Surrogate-model predictions

We ran ML-estimated HSE06 on Mg substituting for Hf paired with an O interstitial in monoclinic HfO2 (remark: shallow levels aren't counted) and found that its +1/0 transition level relative to the CBM (downward) is 4.86 eV.
When a complex of Lu on the C site and a Sb_Si substitution in 4H-SiC [P63mc] is calculated with surrogate HSE06, the binding energy of the pair in charge state 0 is 0.82 eV.